Machine-learning estimates, not calculations

surrogate HSE06 gives a nearest-neighbor pair of a Fe atom occupying a Hf site and Al on the Hf site in HfO2 (space group Pca21) a defect-pair binding energy for Al_Hf(-1) + Fe_Hf(0) → Al_Hf–Fe_Hf(-1) of 0.3 eV. surrogate HSE06 predicts that N at a site normally held by Si directly beside an extra F atom between lattice sites in 4H-SiC has an energy gain upon N_Si(+1) + F_i(-1) → N_Si–F_i(0) of 1.57 eV. ML-HSE06 gives the As-on-N substitution as a nearest neighbour of one Ca atom in place of a host Al atom in wurtzite AlN (space group P63mc) a binding energy with the Fermi level at the valence band's top of 2.59 eV. estimated HSE06 predicts that the Be interstitial and one Ba atom in place of a host Si atom side by side in alpha-quartz SiO2 has a neutral complex dissociation energy of 8.43 eV. ML-predicted HSE06 predicts that Ga on S's site next to a vacancy of Zn in zinc-blende ZnS has a neutral complex dissociation energy of 2.67 eV. ML-predicted HSE06 gives Ca occupying one Al site and an extra Mn atom between lattice sites on neighbouring sites in θ-Al2O3 a complex binding energy with E_F at mid-gap of 0.9 eV. ML-HSE06 gives the Sc-on-Sn substitution adjacent to La at a site normally held by Sn in litharge-type SnO an energy lowering upon pairing, La_Sn(+1) + Sc_Sn(-1) → La_Sn–Sc_Sn(0) of 0.38 eV. surrogate HSE06 gives an extra, interstitial Ni atom beside B at an In site in cubic In2O3 a binding energy associated with B_In(0) + Ni_i(+2) → B_In–Ni_i(+2) of 1.04 eV.